Estimated by a model fitted to DFT

Crystal; Space group; System; Method; Remark; (+/-) transition level above the valence band [eV]
HfO2; Pca21; Be on Hf's site next to P on O's site; estimated HSE06; shallow levels aren't counted; 3.21